Rough figures, taken from calculations and perturbed at random

Crystal	Symmetry	System	Theory	Remark	Result
Hf0.5Zr0.5O2 in hafnia's polar orthorhombic form, with Hf and Zr in alternate (001) planes	-	F on the O site paired with a Ga_Hf substitution	approximate HSE06	-	thermodynamic charge transition level (+1/0) from the valence band 0.6 eV
α-Al2O3	-	Zn_Al substitution beside Ge replacing an Al atom	approximate HSE06	-	+2/+1 level, VBM-referenced 0.17 eV
bixbyite Y2O3	-	Si replacing an Y atom next to Zr in place of one Y atom	approximate HSE06	-	+2/0 thermodynamic level (from VBM) 4.51 eV
monoclinic HfO2	-	In on Hf's site next to N on O's site	approximate HSE06	-	+4/+3 charge-state transition energy above the VBM 0.97 eV
SiGe, ordered as zinc blende (the real alloy is random)	-	F interstitial	approximate HSE06	F_i(+1) can rearrange into a lower defect; F_i can rearrange into a lower defect	+1/-1 level relative to the VBM 0.68 eV
4H-SiC	-	C_i-H_i pair	approximate HSE06	-	transition level above valence band (+1/0) 1.77 eV
β-Si3N4	P63/m	Mg occupying one Si site and a single Hf atom replacing Si on neighbouring sites	approximate HSE06	-	location of ε(0/-1) above the valence band edge 0.57 eV
zinc-blende CdTe	-	Cd vacancy directly beside the F_Te substitutional defect	approximate HSE06	-	ε(+1/-1) referenced to the valence band edge 0.77 eV